Estimates, from a fitted model

For each compound: ML-estimated volume per atom V₀ [Å³ per atom]; ML-estimated Debye characteristic temperature [K]
CsFe(SeO3)2: 16.58 245
SrMnSi: 23.6 308
Sr2Fe2H2Cl10O: 21.5 220
Ba2VTaS6: 22.9 249
DyMgPt: 21.0 211
Na2SmInSi4O12: 12.69 499
HoSn6I6: 36.6 138
BaSnAu: 30.4 177